Surrogate-model predictions

[ML-estimated r²SCAN+rVV10] TbZn (110) (Pm-3m) on YRh2 (110) (Fd-3m): work of separation W_sep = 3.3 J m⁻²
[ML-estimated r²SCAN+rVV10] OsP2 (101) (Pnnm) on BiOI (001) (P4/nmm): work of separation W_sep = 0.3 J m⁻²
[ML-estimated r²SCAN+rVV10] YNiBi (100) (F-43m) on TbNiSb (110) (F-43m): work of separation W_sep = 2 J m⁻²
[ML-estimated r²SCAN+rVV10] TmAu (110) (Pm-3m) on LaCuOSe (100) (P4/nmm) (remark: this method failed a lab check: work of separation): work of separation W_sep = 1.7 J m⁻²
[ML-estimated r²SCAN+rVV10] Mo5Si3 (110) (I4/mcm) on KI (110) (Fm-3m) (remark: this method failed a lab check: work of separation): work of separation W_sep = 0.7 J m⁻²
[ML-estimated r²SCAN+rVV10] LiTl (111) (Pm-3m) on ZnSnF6 (01-12) (R-3) (remark: this method failed a lab check: work of separation): work of separation W_sep = 1.1 J m⁻²
[ML-estimated r²SCAN+rVV10] TiNiSn (110) (F-43m) on SrF2 (110) (Fm-3m): work of separation W_sep = 1 J m⁻²
[ML-estimated r²SCAN+rVV10] Ta2C (0001) (P-3m1) on Ba4Ta2O9 (0001) (P63/m) (remark: this method failed a lab check: work of separation): work of separation W_sep = 0.5 J m⁻²
[ML-estimated r²SCAN+rVV10] SrN6 (001) (Fddd) on Li3PO4 (101) (Pnma): work of separation W_sep = 0.8 J m⁻²
[ML-estimated r²SCAN+rVV10] I4/mmm TiGa3(112) on Pca21 ZrO2(110) (remark: this method failed a lab check: work of separation): work of separation W_sep = 1.5 J m⁻²
[ML-estimated r²SCAN+rVV10] BaPd (010) (Cmcm) on GeS (100) (Pnma) (remark: this method failed a lab check: work of separation): work of separation W_sep = 0.9 J m⁻²
[ML-estimated r²SCAN+rVV10] Pt (111)/S-ended Ti2SC (0001) (211 MAX type) (remark: this method has passed no lab check, and failed one on pairs that react): work of separation W_sep = 1.9 J m⁻²
[ML-estimated r²SCAN+rVV10] PtIn2 (111) (Fm-3m) on ZnSb (001) (Pbca) (remark: this method failed a lab check: work of separation): work of separation W_sep = 1 J m⁻²
[ML-estimated r²SCAN+rVV10] P6/mmm TiB2(10-11) on Fm-3m Rb2O(111) (remark: this method failed a lab check: work of separation): work of separation W_sep = 0.6 J m⁻²
[ML-estimated r²SCAN+rVV10] InAs (110) (F-43m) on NaI (110) (Fm-3m): work of separation W_sep = 0.5 J m⁻²
[ML-estimated r²SCAN+rVV10] V6Si5 (011) (Ibam) on PdGe (011) (Pnma): work of separation W_sep = 2.4 J m⁻²
[ML-estimated r²SCAN+rVV10] BiTi8O7 (010) (Cmmm) on W (111) (Im-3m): work of separation W_sep = 2.7 J m⁻²
[ML-estimated r²SCAN+rVV10] Al (111)/Ni2B (112) (CuAl2 type) (remark: this method has passed no lab check, and failed one on pairs that react): work of separation W_sep = 4.1 J m⁻²
[ML-estimated r²SCAN+rVV10] V (110)/NiGe (111) (MnP type) (remark: this method has passed no lab check, and failed one on pairs that react): work of separation W_sep = 4 J m⁻²
[ML-estimated r²SCAN+rVV10] CuTe (001) (Pmmn) on SrMg2N2 (0001) (P-3m1) (remark: this method failed a lab check: work of separation): work of separation W_sep = 0.6 J m⁻²
[ML-estimated r²SCAN+rVV10] HoTl (111) (Pm-3m) on Ti (10-10) (P63/mmc): work of separation W_sep = 2.9 J m⁻²
[ML-estimated r²SCAN+rVV10] PtCoO2 (0001) (R-3m) on HfSi (001) (Pnma): work of separation W_sep = 5.4 J m⁻²
[ML-estimated r²SCAN+rVV10] HoTl (100) (Pm-3m) on Gd2BiO2 (001) (I4/mmm): work of separation W_sep = 3 J m⁻²
[ML-estimated r²SCAN+rVV10] Fm-3m LuS(100) on I4/mmm Ba2ZnN2(001) (remark: this method failed a lab check: work of separation): work of separation W_sep = 0.7 J m⁻²
[ML-estimated r²SCAN+rVV10] Cu (110) (Fm-3m) on Au (100) (Fm-3m): work of separation W_sep = 2.9 J m⁻²
[ML-estimated r²SCAN+rVV10] P21/m Nb2Se3(10-1) on F-43m GaAs(110) (remark: this method failed a lab check: work of separation): work of separation W_sep = 0.3 J m⁻²
[ML-estimated r²SCAN+rVV10] ZrTe (10-10) (P-6m2) on TiSi2 (010) (Cmcm): work of separation W_sep = 1.4 J m⁻²
[ML-estimated r²SCAN+rVV10] Co (100) (Fm-3m) on Ni2B (101) (I4/mcm): work of separation W_sep = 4.4 J m⁻²
[ML-estimated r²SCAN+rVV10] Ba2Nb5O9 (001) (P4/mmm) on ErSb (100) (Fm-3m): work of separation W_sep = 1.7 J m⁻²
[ML-estimated r²SCAN+rVV10] V3Sn (111) (Pm-3n) on Bi2Ir2O7 (111) (Fd-3m): work of separation W_sep = 4.2 J m⁻²
[ML-estimated r²SCAN+rVV10] Sr2B2O5 (100) (P21/c) on NdPO4 (010) (P21/c): work of separation W_sep = 0.8 J m⁻²
[ML-estimated r²SCAN+rVV10] PtS (112) (P42/mmc) on TeO3 (01-12) (R-3c): work of separation W_sep = 1.9 J m⁻²